Properties predicted by machine learning for possibly hypothetical materials (not first-principles results).

With ML-DFT (r2SCAN), we obtain for V_Sn[0] in SnMn₂YN [Cmcm, #63] (Sn-rich) an unrelaxed formation energy E_f of 2.0 eV. With ML-r2SCAN+rVV10, we obtain for a neutral Ti vacancy in Ti4Te5 [P-1] (Ti-rich) an unrelaxed formation energy E_f of 1.1 eV. With ML-DFT (r2SCAN), we obtain for V_La[0] in LaO₄Sn₂ [I4/mcm, #140] (La-rich) an unrelaxed formation energy E_f of 12 eV. Calculations on a neutral Zn vacancy in CdZnS2 [P-4m2] (Zn-rich) with ML-r2SCAN+rVV10 yield an unrelaxed formation energy E_f of 4.8 eV.